Neural-network predictions (not calculations)

crystal	symmetry	case	functional	remark	result
Ga(010)/Nb2O5(100)	-	-	ML-r²SCAN+rVV10 with HSE06 band edges	-	E_c − E_F at the interface 0.27 eV
Cmcm TiSi2(021) on P-43m Cu3TaS4(110)	-	-	ML-r²SCAN+rVV10	this method failed a lab check	ideal work of separation (W_sep) 1.02 J/m^2
Ag2 Th3(100)	P4_2/mnm, no. 136	-	ML-r2SCAN meta-GGA	-	work function φ 3.35 eV
Al4 Au13 Y6	Im-3m, no. 229	-	ML-r2SCAN meta-GGA	-	mean linear CTE at 300 K 13.3 10⁻⁶/K
amorphous TiLuZrYOx (Ti:Lu:Zr:Y = 31:26:22:21)	-	-	ML-r2SCAN meta-GGA	a learned potential made the glass	total dielectric constant (electronic + ionic) 21.2
N2 O3 Ti3	Cm, no. 8	vanadium on the Ti site	ML-HSE06 hybrid DFT	further charges may be stable	(0/1-) CTL above the VBM 2.04 eV
Cd2 Se1 Te1	P-4m2, no. 115	vanadium on the Cd site	ML-HSE06 hybrid DFT	further charges may be stable	(1+/0) CTL above the VBM 0.83 eV
tetragonal Ta2Si(112)/cubic MnO(100)	-	-	ML-r²SCAN+rVV10 with HSE06 band edges	this method failed a lab check	E_c − E_F at the interface 1.05 eV
Ga1 Pt5 Tl1	P4/mmm, no. 123	-	ML-PBEsol with spin–orbit coupling	-	room-temperature resistivity 25.9 uOhm cm
Ag4 Au1	C2/m, no. 12	-	ML-r2SCAN meta-GGA	-	plasma energy 8.35 eV
Ho1 Pt1 Sn5	P4/mmm, no. 123	-	ML-r2SCAN meta-GGA	-	bulk modulus K 74 GPa
fcc Ru	-	dilute solid solution of yttrium	ML-r2SCAN meta-GGA	-	solution energy relative to the elemental solute 1.07 eV
F6 K1 Na1 Tl1 Y1	P4_2/mmc, no. 131	-	ML-r2SCAN meta-GGA	-	high-frequency dielectric constant ε_∞ (r2SCAN) 2.35
MnPd2Ru4	R-3m	-	ML-r2SCAN meta-GGA	-	plasma energy 4.62 eV
Ba2 Ge1 Li7	P-4m2, no. 115	-	ML-r2SCAN meta-GGA	-	bulk modulus K 14.0 GPa
interface between AuSr and amorphous SiO2	-	-	ML-r2SCAN meta-GGA	a learned potential made the glass; this method failed a lab check	effective work function 2.94 eV